Estimated by a model fitted to DFT

1. BN (F-43m), interstitial Na beside interstitial Co: ML-HSE06 (remark: shallow levels aren't counted) energy of the +3/+2 transition above the valence band top 1.06 eV
2. GeO2 (P42/mnm), C_O with a neighbouring V_O with charge 0, rutile: ML-r2SCAN migration enthalpy 2.89 eV
3. bulk 2H-WSe2, interstitially diffusing B with charge -1: estimated r2SCAN hopping barrier for long-range diffusion 1.33 eV
4. beta-Ga2O3 (C2/m), C on Ga's site next to F on O's site: ML-HSE06 (remark: shallow levels aren't counted) transition level above valence band (+2/0) 3.95 eV
5. MgO, Ag on interstitial sites in the 0 charge state, rock-salt: ML-estimated HSE06 hopping barrier for long-range diffusion 0.39 eV
6. Hf0.5Zr0.5O2 in hafnia's polar orthorhombic form, with Hf and Zr in alternate (001) planes, nearest-neighbour configuration of Y substituting for Zr and a single O interstitial: ML-estimated HSE06 (remark: shallow levels aren't counted) -1/-3 level, VBM-referenced 2.4 eV
7. α-quartz SiO2, Cu_Si substitutional defect and a single As atom replacing Si side by side: ML-HSE06 binding energy (positive if they attract) (As_Si(-1) + Cu_Si(-3) → As_Si–Cu_Si(-4)) -1.32 eV
8. Si-I, P_Si-Si_i pair: ML-HSE06 (remark: shallow levels aren't counted) CBM-referenced depth of ε(+1/0) 0.7 eV